Estimates only: a machine-learned model predicted what each named method would give, and no value below is a calculation or measurement. Some random noise has been added.

For substitutional Ge on the Si site at the plane of contact between amorphous Zr0.7La0.3O1.85 and Si(001) (remark: an idealized interface; a learned potential made the glass), the segregation energy (negative when the best interface site is more stable than a site inside the semiconductor) at the surrogate r2SCAN level of theory is about 0.24 eV.
In the surrogate r2SCAN description of an interstitial Ti atom at the interface between Eu and SiGe(001) (remark: an idealized interface), the segregation energy is -1.2 eV.
For the segregation energy (minimum dopant energy over interface sites minus its energy within the semiconductor) for an interface between amorphous La2O3 and Si(001) containing interstitial Hf (remark: an idealized interface; a learned potential made the glass), the surrogate r2SCAN value is about -1.4 eV.
Surrogate r2SCAN predicts the segregation energy (dopant energy at the best interface site minus that inside the semiconductor) for the Au interstitial sitting between the V3Ge film and the SiGe(001) surface (remark: an idealized interface) to be -2.9 eV.
Surrogate r2SCAN predicts the segregation energy (dopant energy at the best interface site minus that inside the semiconductor) for the Pb/Si(001) heterointerface hosting one Na atom in an interstitial position (remark: an idealized interface) to be -2.72 eV.
Using surrogate r2SCAN, we find that the segregation energy (dopant energy at the best interface site minus that inside the semiconductor) for substitutional Ga at an interface site in the ErAs (rock salt)/Si(001) stack (remark: an idealized interface) is -1.1 eV.
Density functional theory with surrogate r2SCAN puts the interfacial dopant segregation energy for the Te_Si substitutional defect at an interface site in the amorphous CaO/Si(001) stack (remark: an idealized interface; a learned potential made the glass) at -0.5 eV.
In this work, the interfacial segregation energy for Ag at an interstitial site where TaPt2 (relaxed from COD 1523693) meets Si(001) (remark: an idealized interface) at the surrogate r2SCAN level is -2.1 eV.
If you need the interfacial dopant segregation energy for Be substituting for Ge at the buried interface of Gd5Si3 (relaxed from COD 1533596)-covered Ge(111) (remark: an idealized interface), surrogate r2SCAN gives about -0.51 eV.
Note that the surrogate r2SCAN interfacial segregation energy for the Sr/Ge(001) interface with interstitial Fe (remark: an idealized interface) is -1.91 eV.
As for Sn substituting for Si where Nb3Au2 (relaxed from COD 1510447) meets SiGe(110) (remark: an idealized interface), the energy of segregation (dopant at the optimal interface site minus dopant in the semiconductor) with surrogate r2SCAN comes out at about 0.0 eV.
If surrogate r2SCAN is used for the Sn_Si substitutional defect located at the Si(110)/CoSi (FeSi type) boundary (remark: an idealized interface), the resulting segregation energy (negative when the best interface site is more stable than a site inside the semiconductor) is -0.8 eV.
Entry for substitutional Mg placed at the NbB2-on-Si(110) interface (remark: an idealized interface): surrogate r2SCAN interfacial segregation energy = -3.1 eV.
At the surrogate r2SCAN level, the interfacial segregation energy (energy at the preferred interface site, taking the semiconductor interior as zero) for an interface between V3Si (A15) and Ge(110) containing a single Ti interstitial (remark: an idealized interface) is -2.2 eV.
Checked the surrogate r2SCAN interface segregation energy (referenced to the dopant inside the semiconductor, negative if the best interface site attracts it) for the IrGe/SiGe(110) heterointerface hosting the F interstitial (remark: an idealized interface) and got -1.08 eV.
